Neural-network predictions.

Crystal, Space group, System, Theory, Remark, Result
P-3m1 Ni2In3(0001) on Fm-3m TaN(100), -, -, ML-r²SCAN+rVV10, this method failed a lab check, work of separation 1.61 J/m²
ScY3O6, #36, native oxygen interstitial (O_i), ML-r²SCAN with HSE06 band edges, further charges may be stable, transition level above valence band (0/-1) 1.88 eV
melt-quenched amorphous Si10.8Y8.7Ti7.1Nb7.1O66.4, -, -, ML-r2SCAN, a learned potential made the glass, static dielectric constant 14.6
"CdSSe (Se fraction 0.5625)/MgSeTe (Te fraction 0.0625), (110) orientation, at the in-plane lattice constant of GaAs0.25Sb0.75", -, -, ML-HSE06 + spin-orbit coupling, this method failed a lab check, hole barrier from the first layer into the second 0.37 eV
monolayer MoSSe (S side down) on Ni(100), -, -, ML-r²SCAN+rVV10, -, unrelaxed work of separation 1.79 J/m²
Sn2Co, #58, "Co/Sn site exchange, charge: 0", ML-r2SCAN, -, energy to exchange two nearby atoms 2.81 eV
tetragonal MoO2 (001) deposited on cubic SrZrO3 (100), -, -, ML-r²SCAN+rVV10, this method failed a lab check, work of separation 2.27 J/m²
Ti3N4, P31c, "neutral N vacancy, N-rich", ML-r2SCAN, -, defect formation energy 1.35 eV
(101) CuPdSr surface, #74, -, ML-r²SCAN+rVV10, -, surface energy 0.93 J/m²
Na2SeO3, #14, -, ML-r2SCAN, -, shear modulus 25.5 GPa
ordered Ba0.5Sr0.5LaCu2, #123, -, ML-r2SCAN, -, plasma frequency 4.18 eV
Pm-3m K3OI(100) on P-4m2 AlLaAs2(100) [zincblende (110)], -, -, ML-r²SCAN+rVV10, this method failed a lab check, work of separation 1.36 J/m²